Surrogate-model predictions

P6/mmm LaZn5(0001) on Fddd Ag2SeO4(001) by surrogate r2SCAN+rVV10 (remark: this method failed a lab check: work of separation) → interface separation energy 1.91 J m-2
fcc Ag(100) grown on rutile RuO₂(110) by surrogate r2SCAN+rVV10 → interface separation energy 1.49 J m-2
P63/mmc Tc(10-11) on I4/mcm Zr2Ni(101) by surrogate r2SCAN+rVV10 → interface separation energy 4.9 J m-2
interface between Li(110) and FeSi-structured RhSi(001) by surrogate r2SCAN+rVV10 (remark: this method has passed no lab check, and failed one on pairs that react) → work of interfacial separation per unit area 2.27 J m-2
anti-Ruddlesden-Popper Ca₄P₂O(001) grown on tetragonal BaTiO₃(100) by surrogate r2SCAN+rVV10 → interface separation energy 1.57 J m-2
cubic HfO₂(110) grown on antifluorite K₂S(110) by surrogate r2SCAN+rVV10 → interface separation energy 1.42 J m-2
Fm-3m Au(110) on Fm-3m Yb(100) by surrogate r2SCAN+rVV10 → interface separation energy 3.18 J m-2
trigonal ZrS₂(0001) grown on zinc-blende ZnTe(110) by surrogate r2SCAN+rVV10 → interface separation energy 0.19 J m-2